Estimates for ideal, clean interfaces

| formula | theory | remark | interface separation energy [J/m2] |
|---|---|---|---|
| AgCuS(010) [Cmcm] deposited on La2O2Se(01-11) [P-3m1] | ML-estimated r²SCAN+rVV10 | - | 0.72 |
| AlAs(110) [F-43m] deposited on SrCu2O2(100) [I41/amd] | ML-estimated r²SCAN+rVV10 | - | 0.7 |
| TaRu(101) [P4/mmm] deposited on RuO2(101) [P42/mnm] | ML-estimated r²SCAN+rVV10 | - | 4.4 |
| Pm-3m ScPt3(100) on P-3m1 CaZn2As2(10-11) | ML-estimated r²SCAN+rVV10 | this method failed a lab check: work of separation | 1.92 |
| Cmcm Pd3S(001) on Fm-3m KBr(110) | ML-estimated r²SCAN+rVV10 | this method failed a lab check: work of separation | 0.67 |
| Mo2N(001) [I41/amd] deposited on MgAg(110) [Pm-3m] | ML-estimated r²SCAN+rVV10 | - | 2.31 |
| Nb5Si3(110) [I4/mcm] deposited on AgInSe2(110) [I-42d] | ML-estimated r²SCAN+rVV10 | this method failed a lab check: work of separation | 2.58 |
| F-43m CdS(110) on P4/mmm K2PtCl4(001) | ML-estimated r²SCAN+rVV10 | - | 0.18 |